ML-r2SCAN+rVV10 with HSE06 band edges gives the cubic GeTe(100)/tetragonal BaS3(100) heterointerface a valence band lineup (GeTe measured from BaS3) of 1.81 eV. ML-r2SCAN+rVV10 with HSE06 band edges predicts that F-43m BeTe(110) on Fd-3m Ge(100) has a valence band lineup (BeTe measured from Ge) of -1.01 eV. ML-r2SCAN+rVV10 with HSE06 band edges gives Fm-3m PbS(110) on Ibam Ba2ZnSb2(011) a valence band lineup (PbS measured from Ba2ZnSb2) of -0.67 eV. ML-r2SCAN+rVV10 with HSE06 band edges predicts that the cubic MgAl2O4(111)/monoclinic Bi2Se3O10(100) heterointerface has a valence band lineup (MgAl2O4 measured from Bi2Se3O10) of 0.63 eV. ML-r2SCAN+rVV10 with HSE06 band edges gives the InSe(0001) (P63/mmc)/tetragonal AlInAs2(112) [zincblende (110)] heterointerface a valence band lineup (InSe measured from AlInAs2) of -0.39 eV. ML-r2SCAN+rVV10 with HSE06 band edges gives the orthorhombic PbCl2(001)/cubic GaSb(110) heterointerface a valence band lineup (PbCl2 measured from GaSb) of -3.19 eV. ML-r2SCAN+rVV10 with HSE06 band edges gives Cmc21 Y3GaO6(110) on P-3m1 SrMg2Bi2(10-11) a valence band lineup (Y3GaO6 measured from SrMg2Bi2) of -4.20 eV. ML-r2SCAN+rVV10 with HSE06 band edges predicts that the cubic Xe(100)/trigonal La2O3(0001) heterointerface, lattice match 2 has a valence band lineup (Xe measured from La2O3) of -1.91 eV. ML-r2SCAN+rVV10 with HSE06 band edges predicts that P4/nmm LaOF(001) on I-42m Cu2CdGeSe4(001) has a valence band lineup (LaOF measured from Cu2CdGeSe4) of -1.89 eV. ML-r2SCAN+rVV10 with HSE06 band edges predicts that the rhombohedral NaYS2(10-14)/cubic InP(100) heterointerface, lattice match 2 has a valence band lineup (NaYS2 measured from InP) of -1.60 eV. ML-r2SCAN+rVV10 with HSE06 band edges gives the rhombohedral MgB9N(0001)/trigonal SnSe2(0001) heterointerface a valence band lineup (MgB9N measured from SnSe2) of 0.10 eV. ML-r2SCAN+rVV10 with HSE06 band edges gives the orthorhombic LiC(101)/orthorhombic ZrGeTe4(010) heterointerface a valence band lineup (LiC measured from ZrGeTe4) of -2.03 eV. ML-r2SCAN+rVV10 with HSE06 band edges gives the orthorhombic Cs2P3(001)/InSe(0001) (P63/mmc) heterointerface a valence band lineup (Cs2P3 measured from InSe) of 1.32 eV. ML-r2SCAN+rVV10 with HSE06 band edges gives the tetragonal Bi2MgO6(100)/cubic Rb2PtCl6(100) heterointerface a valence band lineup (Bi2MgO6 measured from Rb2PtCl6) of -0.97 eV. ML-r2SCAN+rVV10 with HSE06 band edges gives the cubic BN(110)/rhombohedral MgCN2(01-12) heterointerface a valence band lineup (BN measured from MgCN2) of 0.06 eV. ML-r2SCAN+rVV10 with HSE06 band edges predicts that the rhombohedral KHoS2(0001)/tetragonal XeF2(110) heterointerface (remark: 4f levels left out) has a valence band lineup (KHoS2 measured from XeF2) of 2.83 eV. ML-r2SCAN+rVV10 with HSE06 band edges predicts that the tetragonal GeO2(110)/cubic MgTe2(100) heterointerface has a valence band lineup (GeO2 measured from MgTe2) of -2.97 eV. ML-r2SCAN+rVV10 with HSE06 band edges gives P-4m2 AlGaAs2(100) [zincblende (110)] on I4122 CdAs2(100) a valence band lineup (AlGaAs2 measured from CdAs2) of -0.15 eV. ML-r2SCAN+rVV10 with HSE06 band edges predicts that the orthorhombic HfGeTe4(010)/orthorhombic BaGeO3(001) heterointerface has a valence band lineup (HfGeTe4 measured from BaGeO3) of 2.60 eV. ML-r2SCAN+rVV10 with HSE06 band edges predicts that the cubic AgI(110)/cubic AlAs(110) heterointerface has a valence band lineup (AgI measured from AlAs) of -0.47 eV. ML-r2SCAN+rVV10 with HSE06 band edges gives the rhombohedral PrAlO3(10-14)/cubic C(110) heterointerface (remark: 4f levels left out) a valence band lineup (PrAlO3 measured from C) of -2.13 eV. ML-r2SCAN+rVV10 with HSE06 band edges predicts that the tetragonal CuGaS2(110)/tetragonal ZnAl2Se4(100) heterointerface has a valence band lineup (CuGaS2 measured from ZnAl2Se4) of 1.25 eV. ML-r2SCAN+rVV10 with HSE06 band edges gives the orthorhombic GeS(100)/tetragonal InGaP2(100) [zincblende (110)] heterointerface a valence band lineup (GeS measured from InGaP2) of 0.08 eV. ML-r2SCAN+rVV10 with HSE06 band edges gives the cubic Ca3PN(110)/monoclinic SrBi2O4(100) heterointerface a valence band lineup (Ca3PN measured from SrBi2O4) of 3.01 eV. ML-r2SCAN+rVV10 with HSE06 band edges gives I-42d CdGeAs2(110) on P4/nmm PbOSe(001) a valence band lineup (CdGeAs2 measured from PbOSe) of 0.51 eV. ML-r2SCAN+rVV10 with HSE06 band edges predicts that the cubic Ag2O(110)/cubic Cu2O(110) heterointerface has a valence band lineup (Ag2O measured from Cu2O) of -0.02 eV. ML-r2SCAN+rVV10 with HSE06 band edges gives the cubic K2Te(111)/cubic CdS(110) heterointerface a valence band lineup (K2Te measured from CdS) of 0.73 eV. ML-r2SCAN+rVV10 with HSE06 band edges gives the cubic GaP(110)/monoclinic Zn2V2O7(110) heterointerface a valence band lineup (GaP measured from Zn2V2O7) of 2.44 eV. ML-r2SCAN+rVV10 with HSE06 band edges gives the orthorhombic Ca2GeO4(101)/monoclinic BiSe2(100) heterointerface a valence band lineup (Ca2GeO4 measured from BiSe2) of -2.08 eV. ML-r2SCAN+rVV10 with HSE06 band edges predicts that R-3 ZnSnF6(11-20) on F-43m CdSe(110) has a valence band lineup (ZnSnF6 measured from CdSe) of -4.45 eV. ML-r2SCAN+rVV10 with HSE06 band edges predicts that the trigonal GaPO4(10-10)/trigonal SiO2(10-10) heterointerface has a valence band lineup (GaPO4 measured from SiO2) of -0.31 eV. ML-r2SCAN+rVV10 with HSE06 band edges predicts that F-43m BeS(111)A on R-3 CrI3(0001), fit 2 has a valence band lineup (BeS measured from CrI3) of -0.03 eV.